Estimates, from a fitted model

For each compound: ML-estimated a lattice parameter [Å]; ML-estimated thermal conductivity κ [W/(m K)]; ML-estimated atomic volume Ω [Å³]; ML-estimated α_L [×10⁻⁶ K⁻¹]
AgGa5S8 (Fd-3m, No. 227) 8.05, 2.41, 21, 9.1
F6SiZn (R-3, No. 148) 5.053, 4.15, 11.4, 22.1
Hf0.1Li0.1CdP2 (I4122) 9.42, 2.20, 22, 7.8
C4HgN4O4Zn (I-4, No. 82) 11.74, 1.83, 15.0, 16.2
Li0.24In1.76 (Fd-3m, No. 227) 9.12, 56, 25, 28.7
CuI2 (P-3m1) 4.687, 1.55, 32, 23.6
HPt0.91O0.09 (Fm-3m, No. 225) 5.769, 22.5, 9.3, 12.7
As2Cu2O8Sr (I-42d, No. 122) 8.26, 2.52, 13.3, 9.1
InLuNi4 (F-43m, No. 216) 7.02, 16.4, 14.2, 12.7
AlH9C3 (P4_2/n, No. 86) 10.64, 4.02, 10.0, 25.4
Ca2F9Ni2Rb (R-3m, No. 166) 5.446, 2.43, 13.8, 17.1
CoTe2Y6 (P-62m, No. 189) 8.30, 1.93, 27, 13.4
PtSi4 (P4/nbm, No. 125) 5.700, 17.3, 15.5, 9.7
KSrH3 (Pm-3m) 4.648, 3.79, 19.1, 22.8
CaH3Mg (Pm-3m, No. 221) 4.330, 16.2, 12.1, 17.4
CoMnO4Ti (Fd-3m, No. 227) 8.41, 3.07, 11.1, 8.6